Estimated by a model fitted to DFT

ML-predicted HSE06 run on Ga2O3, +1 state of Br_O + V_O complex, β-phase finished: migration energy = 3.58 eV
estimated HSE06 run on HfO2 [Pca21], complex of a lithium atom occupying a hafnium site and a nitrogen atom at an interstitial site finished: pair binding energy (Li_Hf(-2) + N_i(+2) → Li_Hf–N_i(0)) = 3.3 eV
ML-estimated HSE06 run on 4H-SiC, As on Si's site next to S on C's site finished: fixed-charge binding energy (q = +3) = -1.49 eV
ML-predicted HSE06 run on α-Al2O3, nearest-neighbor pair of F at an O site and Ba at an Al site finished: E_B (neutral) = 7.73 eV
ML-HSE06 run on wurtzite GaN [P63mc], Ca on Ga's site next to Y on Ga's site (remark: shallow levels aren't counted) finished: transition level above valence band (+1/0) = 0.11 eV